We used a machine-learned model to estimate what the named method would give for every value below; these are not calculations or measurements. Some random noise has been added.

ML-r2SCAN puts the relaxed interfacial work of separation for the CuAu(101)/anti-CdI2-type Ta2C(01-11) interface after the addition of 9.6e14 atoms/cm² of Cl (remark: not checked against measurements) at 0.18 J/m2.
For V(110) in contact with V-ended V2AlC(0001) (211 MAX structure) across an interface containing Cl impurities at 1.2e15 cm⁻² (remark: this method has passed no lab check, and failed one on pairs that react), the ML-r2SCAN+rVV10 relaxed film-substrate work of separation is 1.82 J/m².
For a system consisting of the 1NN complex of Mo at a site normally held by Si with the Pt interstitial in silicon, the ML-HSE06 pair binding energy (energy of the isolated neutral defects minus that of the neutral pair) is 1.3 eV.
Our ML-r2SCAN+rVV10 estimate of the relaxed interfacial work of separation for the In(101)-on-β-YF3-type YF3(111) interface carrying S at 8.4 atoms per nm² (remark: this method failed a lab check: a work of adhesion's change between two substrates) is 0.45 J/m².
The ML-r2SCAN functional places the work of separation after relaxation for Ag(001) on Si-ended A15-type V3Si(111) with 7.9 atoms of P per square nanometre where the two meet (remark: not checked against measurements) at 0.76 J/m2.
Q: What is the ML-r2SCAN+rVV10 work of separation after relaxation for W(110) bonded to Ta-ended tungsten carbide-type TaN(0001) with 13.5 atoms of F per square nanometre in between (remark: this method has passed no lab check, and failed one on pairs that react)? A: 0.5 J/m2.
System: the first-neighbour pair formed by one B atom in an interstitial position and the Mn interstitial in Ge; functional: ML-HSE06; neutral-pair binding energy: 2.3 eV.
Entry for a substitutional Be atom at the boundary between Si(110) and a film of Mo3Ga (remark: an idealized interface): ML-r2SCAN bulk-to-interface transfer energy (dopant energy at the best interface site minus that in the semiconductor) = -2.3 eV.
Property: total binding energy (neutral cluster relative to all its separate neutral parts, positive if bound); system: the dopant-decorated vacancy Sn2In2V in germanium; ML-HSE06 value: about 3.4 eV.
As for an interstitial Sc atom as a nearest neighbour of interstitial Ta in AlN, the binding energy (energy released when two neutral defects form a neutral pair) with ML-HSE06 comes out at 0.8 eV.
